Estimates for ideal, clean interfaces

We ran ML-estimated r2SCAN+rVV10 on F-43m LiAlGe(110) on P4/nmm LaCuOSe(102) and found that its work per unit area to separate the interface into two free surfaces is 1 J/m^2. We ran ML-estimated r2SCAN+rVV10 on tetragonal CoGa3(111) on top of orthorhombic VB(010) and found that its work per unit area to separate the interface into two free surfaces is 3.7 J/m^2. We ran ML-estimated r2SCAN+rVV10 on cubic LuS(100) on top of pyrite-type PdAs2(100) and found that its work per unit area to separate the interface into two free surfaces is 2.1 J/m^2. We ran ML-estimated r2SCAN+rVV10 on tetragonal Ta2B(001) on top of tetragonal Sr2TiO4(001) (remark: this method failed a lab check: work of separation) and found that its work per unit area to separate the interface into two free surfaces is 1.5 J/m^2. When Ag(001) on top of Sn-terminated CaSnO3(010) is calculated with ML-estimated r2SCAN+rVV10 (remark: this method failed a lab check: a work of adhesion's change between two substrates), the reversible work per unit area to separate the interface into two free surfaces is 1.2 J/m^2. We ran ML-estimated r2SCAN+rVV10 on cubic YPd3(110) on top of trigonal Zr5Te6(11-20) and found that its work per unit area to separate the interface into two free surfaces is 2.6 J/m^2. We ran ML-estimated r2SCAN+rVV10 on fcc Au(100) on top of fluorite-type HgF2(111) (remark: this method failed a lab check: work of separation) and found that its work per unit area to separate the interface into two free surfaces is 0.9 J/m^2. When orthorhombic IrSi(010) on top of wurtz-stannite Cu2MgSiS4(010) is calculated with ML-estimated r2SCAN+rVV10 (remark: this method failed a lab check: work of separation), the work per unit area to separate the interface into two free surfaces is 1.2 J/m^2. We ran ML-estimated r2SCAN+rVV10 on P213 RuSi(100) on Fm-3m PbSe(100) and found that its work per unit area to separate the interface into two free surfaces is 1.3 J/m^2. We ran ML-estimated r2SCAN+rVV10 on orthorhombic RuB2(100) on top of emplectite BiCuS2(001) (remark: this method failed a lab check: work of separation) and found that its work per unit area to separate the interface into two free surfaces is 1.6 J/m^2. We ran ML-estimated r2SCAN+rVV10 on P6/mmm TaB2(10-11) on F-43m BN(110) (remark: this method failed a lab check: work of separation) and found that its work per unit area to separate the interface into two free surfaces is 1.2 J/m^2. When Pm-3m SrTiO3(100) on F-43m ZnSe(110) is calculated with ML-estimated r2SCAN+rVV10, the work per unit area to separate the interface into two free surfaces is 0.6 J/m^2. When F-43m InAs(110) on I4/mmm CsAuCl3(112) is calculated with ML-estimated r2SCAN+rVV10, the work per unit area to separate the interface into two free surfaces is 0.6 J/m^2. We ran ML-estimated r2SCAN+rVV10 on hexagonal InGaO3(0001) on top of zircon-type ZrSiO4(100) and found that its work per unit area to separate the interface into two free surfaces is 1 J/m^2. We ran ML-estimated r2SCAN+rVV10 on P42/mnm TaO2(110) on Fm-3m Al(111) and found that its work per unit area to separate the interface into two free surfaces is 1.7 J/m^2. When P63/mmc Ho(10-11) on Fd-3m TiW(110) [bcc (110)] is calculated with ML-estimated r2SCAN+rVV10, the work per unit area to separate the interface into two free surfaces is 3.2 J/m^2. When Fm-3m ScSb(100) on P41212 Ti5Si4(001) is calculated with ML-estimated r2SCAN+rVV10, the work per unit area to separate the interface into two free surfaces is 1.8 J/m^2. When tetragonal NbTe4(100) on top of trigonal Co2AlSi2(11-20) is calculated with ML-estimated r2SCAN+rVV10, the work per unit area to separate the interface into two free surfaces is 1.1 J/m^2. We ran ML-estimated r2SCAN+rVV10 on orthorhombic Nb2B3(111) on top of NaTl-type LiGa(111) and found that its work per unit area to separate the interface into two free surfaces is 2.1 J/m^2. We ran ML-estimated r2SCAN+rVV10 on NaCl-type ThGe(100) on top of orthorhombic NiGe(011) and found that its work per unit area to separate the interface into two free surfaces is 1.9 J/m^2. We ran ML-estimated r2SCAN+rVV10 on cubic GaAs(100) on top of cubic AlP(100) and found that its work per unit area to separate the interface into two free surfaces is 2.5 J/m^2. We ran ML-estimated r2SCAN+rVV10 on delafossite PtCoO2(01-12) on top of tetragonal VNi3(112) and found that its work per unit area to separate the interface into two free surfaces is 3.3 J/m^2. When P6/mmm LaZn5(11-21) on Pm-3m Ca3SnO(100) is calculated with ML-estimated r2SCAN+rVV10 (remark: this method failed a lab check: work of separation), the work per unit area to separate the interface into two free surfaces is 1.2 J/m^2. When MAX-phase Zr2InN(0001) on top of hexagonal Sm(0001) is calculated with ML-estimated r2SCAN+rVV10, the work per unit area to separate the interface into two free surfaces is 2.8 J/m^2. We ran ML-estimated r2SCAN+rVV10 on cubic Ir(100) on top of tetragonal Ta2B(101) and found that its work per unit area to separate the interface into two free surfaces is 6.3 J/m^2. We ran ML-estimated r2SCAN+rVV10 on orthorhombic PbZrO3(001) on top of cubic RbGeI3(100) and found that its work per unit area to separate the interface into two free surfaces is 0.6 J/m^2. When cubic C(110) on top of orthorhombic ScAlN2(110) [wurtzite (10-10)] is calculated with ML-estimated r2SCAN+rVV10, the work per unit area to separate the interface into two free surfaces is 3.2 J/m^2. When antiperovskite Ti3InN(111) on top of hexagonal Be(10-10) is calculated with ML-estimated r2SCAN+rVV10, the work per unit area to separate the interface into two free surfaces is 3.6 J/m^2. We ran ML-estimated r2SCAN+rVV10 on orthorhombic Pd3S(001) on top of fluorite-type PtIn2(110) and found that its work per unit area to separate the interface into two free surfaces is 2.5 J/m^2. When Im-3m Ta(111) on Fm-3m Co2FeAl(100) is calculated with ML-estimated r2SCAN+rVV10, the work per unit area to separate the interface into two free surfaces is 4.8 J/m^2. When bcc W(110) on top of hexagonal Tc(10-11) is calculated with ML-estimated r2SCAN+rVV10, the work per unit area to separate the interface into two free surfaces is 6 J/m^2. When I4/mmm TiAl3(112) on P-43m Cu3NbS4(110) is calculated with ML-estimated r2SCAN+rVV10 (remark: this method failed a lab check: work of separation), the work per unit area to separate the interface into two free surfaces is 1.3 J/m^2.